1L PtSe2 contacted by Ru (11-20) by ML-r2SCAN+rVV10 with HSE06 band edges (remark: this method failed a lab check) -> E_c − E_F at the interface 1.5 eV
In3Al2Sr15As15 (P-31c), In_Sr + Sr_In antisite pair, charge: 0 by ML-r2SCAN+rVV10 -> total energy change on exchanging the positions of two nearby atoms 2.0 eV
amorphous SiO2/HfO2 with an oxide layer of 75% W and 25% U by ML-r²SCAN (remark: a learned potential made the glass; this method failed a lab check; the HfO2 is largely crystalline) -> V_th shift -0.23 V
UBa2Li2S5(0 1 0) surface (C2/m) by ML-RPBE -> nitrogen adsorption energy calculated with the RPBE functional 1.2 eV
Sc2Te (P4/nmm) by ML-r2SCAN+rVV10 -> formation energy from the elements -0.9 eV atom⁻¹
PbO-BaO-Ta2O5 glass (molar ratio 55.7:41.2:3.1) by ML-r2SCAN+rVV10 (remark: a learned potential made the glass) -> mass density (ρ) 7.0 g/cm³
Ni3Ca2O8 (R-3m) by ML-r2SCAN+U+rVV10 -> K_0 151 GPa
glassy Ti45Zr37B18 by ML-r²SCAN (remark: a learned potential made the glass; the modulus is about 15% above a fully relaxed glass's) -> Young's modulus E 96 GPa
Hf3YN5 (Cm) by ML-r²SCAN -> formation energy from the elements -1.9 eV atom⁻¹
Ag2ScTi2S6 (P-31m) by ML-HSE -> predicted E_gap 0.0 eV
NiBi3 (P63/mmc) by ML-r2SCAN, from the Fermi surface -> mean plasma frequency 4.9 eV
InRuGaBa2 (P21/m) by ML-r2SCAN+rVV10 -> K_0 28 GPa
RhNaP2O7 (P21/c) by ML-G0W0 with spin-orbit coupling -> predicted E_gap 4.3 eV
CsMnIrH6 (P1), N on Cs's site by ML-HSE (remark: further charges may be stable) -> (0/-) defect level above the top of the valence band 2.0 eV
AlCuPdCa (R3m) by ML-r²SCAN -> G-modulus 29 GPa
TiAs2O6F2(0001) surface (P-3m1), from the bulk band edges by ML-HSE -> ionization potential 9.8 eV
GaAs1−xSbx (x = 0.4375)/HgxMg1−xS (x = 0.1875) heterojunction, strained to GaAs (001) by ML-HSE06+SOC (remark: this method failed a lab check) -> electron barrier from GaAs0.5625Sb0.4375 into Hg0.1875Mg0.8125S -0.2 eV
AuBa2 (Fm-3m), Au and Ba on each other's sites, charge: 0 by ML-r²SCAN -> total energy change on exchanging the positions of two nearby atoms 2.5 eV
Na4MgZrBe2TeO10 (P-1) by ML-r²SCAN (remark: without LO-TO splitting) -> highest Γ-point phonon frequency 931 1/cm
AgNa4Cl5 (I4/m), Be_i defect by an ML model of the study of a defect (r2SCAN+rVV10, against HSE06's band edges) (remark: further charges may be stable) -> E_form (mid-gap Fermi level, growth conditions favoring the defect) 3.9 eV
AlZnGd (P-62m) by ML-r2SCAN+rVV10 -> K_0 78 GPa
CaBaSbBr (R3m) by ML-r2SCAN+rVV10 -> K_0 28 GPa
Al2BaF8 (C2/m) by ML-r²SCAN -> average electron effective mass 0.6 m_e
BaZn2Si2O7 (Cmcm), N on O's site by ML-r2SCAN with HSE06 band edges (remark: further charges may be stable) -> (0/-) defect level above the top of the valence band 2.6 eV
MgCu2 on Si (001), with Ir segregated at the interface by ML-r2SCAN with HSE06 band edges (remark: this method failed a lab check) -> E_c − E_F at the interface 0.4 eV
CsRbNaP (P-3m1) by ML-r2SCAN+rVV10 -> hole effective mass m_h* 4 m_e
bilayer BiS2 by ML-r2SCAN+rVV10 (remark: this method failed a lab check) -> W_sep 0.37 J m-2
CuNbZr (P4/nmm) by ML-r²SCAN -> predicted E_gap 0.0 eV
Sc10Zr9S16(0 0 1) surface (Pmma) by ML-r²SCAN -> surface energy σ 0.9 J m-2
Mn20Hf6P13 (P-6) by ML-r2SCAN, quasi-harmonic to first order -> mean linear thermal expansion coefficient at room temperature from r2SCAN 12 ppm/K
Sb3Ta in contact with a-HfSiO4 by ML-r²SCAN (remark: a learned potential made the glass; this method failed a lab check) -> gate electrode EWF 4.8 eV
amorphous Dy0.6Ga0.4O1.5 on InAlAs2 by ML-r2SCAN with hybrid band edges (remark: a learned potential made the glass; this method failed a lab check; 4f levels left out) -> electron barrier from InAlAs2 into Dy0.6Ga0.4O1.5 1.1 eV